Machine-learning estimates, not calculations

Compound	Space group	System	Method	Result
alpha-quartz GeO2	P3121	Mg on Ge's site next to Te on O's site	surrogate HSE06	E_b ((Mg_Ge-Te_O) (q = +2) from Mg_Ge (q = 0) + Te_O (q = +2), positive = bound) 5.26 eV
GaSb (gallium antimonide)	-	(Hf_Ga + H_i) complex	surrogate HSE06	E_b (E_F at the CBM, positive = bound) 0.72 eV
2H-WSe2	-	(In_W + Si_Se) complex	ML-estimated HSE06	E_b (neutral pair from neutral constituents, positive = bound) 0.66 eV
zinc blende ZnS	-	(Cl_S + Ge_Zn) complex	ML-predicted HSE06	E_b ((Cl_S-Ge_Zn) (q = +1) from Cl_S (q = +1) + Ge_Zn (q = 0), positive = bound) 0.57 eV
rhombohedral LaAlO3	-	(I_O + Mo_La) complex	ML-estimated HSE06	E_b ((I_O-Mo_La) (q = +4) from I_O (q = +1) + Mo_La (q = +3), positive = bound) 0.18 eV
InP (indium phosphide)	-	(La_In + H_i) complex	ML-estimated HSE06	E_b (E_F at midgap, positive = bound) 0.27 eV
β-Ga2O3	-	(Ca_Ga + Sn_Ga) complex	estimated HSE06	E_b (neutral pair from neutral constituents, positive = bound) 3.84 eV
2H-WS2	P63/mmc	(Na_W + Sc_W) complex	ML-estimated HSE06	E_b ((Na_W-Sc_W) (q = -3) from Na_W (q = -1) + Sc_W (q = -2), positive = bound) -0.09 eV
o-HfO2	Pca21	(As_O + Lu_Hf) complex	ML-HSE06	E_b (neutral pair from neutral constituents, positive = bound) 2.3 eV
Si	-	(C_Si + Mn_Si) complex	estimated HSE06	E_b ((C_Si-Mn_Si) (q = -1) from C_Si (q = 0) + Mn_Si (q = -1), positive = bound) 0.66 eV
GaAs	-	Br incorporated on the As sublattice neighboring a vacant Ga site	ML-estimated HSE06	E_b ((Br_As-V_Ga) (q = -1) from Br_As (q = +2) + V_Ga (q = -3), positive = bound) 2.53 eV
MgO (magnesium oxide)	-	(Ga_Mg + P_Mg) complex	surrogate HSE06	E_b ((Ga_Mg-P_Mg) (q = 0) from Ga_Mg (q = +1) + P_Mg (q = -1), positive = bound) 1.04 eV
GaN (gallium nitride)	-	(Hf_Ga + Mg_Ga) complex	ML-estimated HSE06	E_b ((Hf_Ga-Mg_Ga) (q = 0) from Hf_Ga (q = +1) + Mg_Ga (q = -1), positive = bound) 0.54 eV
CaF2 (calcium fluoride)	Fm-3m	(Ti_Ca + N_i) complex	estimated HSE06	E_b (neutral pair from neutral constituents, positive = bound) 3.49 eV
4H-SiC	P63mc	interstitial Be next to interstitial O	ML-predicted HSE06	E_b ((Be_i-O_i) (q = 0) from Be_i (q = 0) + O_i (q = 0), positive = bound) 2.09 eV
β-Si3N4	P63/m	(Nb_Si + Ti_Si) complex	surrogate HSE06	E_b ((Nb_Si-Ti_Si) (q = -2) from Nb_Si (q = -1) + Ti_Si (q = -1), positive = bound) 0.08 eV
Si2N2O	Cmc21	Al on Si's site next to Li on Si's site	ML-estimated HSE06	E_b ((Al_Si-Li_Si) (q = +1) from Al_Si (q = 0) + Li_Si (q = +1), positive = bound) 1.07 eV
hexagonal La2O3	P-3m1	Ge on La's site next to In on La's site	estimated HSE06	E_b ((Ge_La-In_La) (q = +1) from Ge_La (q = +1) + In_La (q = 0), positive = bound) 0.32 eV
monoclinic ZrO2	P21/c	(Mg_Zr + Re_Zr) complex	ML-estimated HSE06	E_b ((Mg_Zr-Re_Zr) (q = -1) from Mg_Zr (q = -2) + Re_Zr (q = +1), positive = bound) 0.56 eV
wurtzite AlN	P63mc	Se on N's site next to Sn on Al's site	ML-predicted HSE06	E_b ((Se_N-Sn_Al) (q = +2) from Se_N (q = +1) + Sn_Al (q = +1), positive = bound) -0.71 eV
InGaZnO4 (indium gallium zinc oxide)	P2/m	(Al_Zn + Si_O) complex, long-range-ordered alloy	ML-predicted HSE06	E_b ((Al_Zn-Si_O) (q = +1) from Al_Zn (q = +1) + Si_O (q = 0), positive = bound) 0.2 eV
alpha-quartz SiO2	P3221	Zn on Si's site next to interstitial Li	surrogate HSE06	E_b ((Zn_Si-Li_i) (q = +1) from Zn_Si (q = 0) + Li_i (q = +1), positive = bound) 0.66 eV
ZnSe	-	B incorporated on the Zn sublattice neighboring a K interstitial defect	ML-predicted HSE06	E_b (E_F at the CBM, positive = bound) 0.72 eV
cubic In2O3	-	(Ni_In + Si_In) complex	surrogate HSE06	E_b (neutral pair from neutral constituents, positive = bound) 1.93 eV
ZrSiO4	I41/amd	Hf on Zr's site next to Y on Zr's site	ML-predicted HSE06	E_b (E_F at midgap, positive = bound) 0.02 eV
ZnO (zinc oxide)	-	(V_O + N_i) complex	surrogate HSE06	E_b ((V_O-N_i) (q = -1) from V_O (q = 0) + N_i (q = -1), positive = bound) 1.14 eV
diamond-cubic Ge	Fd-3m	interstitial Cu next to interstitial Cu	ML-estimated HSE06	E_b ((Cu_i-Cu_i) (q = 0) from Cu_i (q = +1) + Cu_i (q = +1) + 2 e⁻, positive = bound) 0.05 eV
h-BN	-	(C_B + Ge_B) complex	surrogate HSE06	E_b ((C_B-Ge_B) (q = -1) from C_B (q = 0) + Ge_B (q = -1), positive = bound) 0.44 eV
cubic Sc2O3	Ia-3	Y on Sc's site next to interstitial N	surrogate HSE06	E_b ((Y_Sc-N_i) (q = -1) from Y_Sc (q = 0) + N_i (q = -1), positive = bound) 0.32 eV
alpha-Al2O3	-	(F_O + O_i) complex	ML-estimated HSE06	E_b (neutral pair from neutral constituents, positive = bound) 4.56 eV
ordered Hf0.5Zr0.5O2	Pc	(As_O + Ti_Hf) complex, long-range-ordered alloy	estimated HSE06	E_b ((As_O-Ti_Hf) (q = +5) from As_O (q = +5) + Ti_Hf (q = 0), positive = bound) 1.45 eV
anatase TiO2	I41/amd	(V_O + Cr_i) complex	ML-predicted HSE06	E_b ((V_O-Cr_i) (q = +4) from V_O (q = +2) + Cr_i (q = +2), positive = bound) -0.08 eV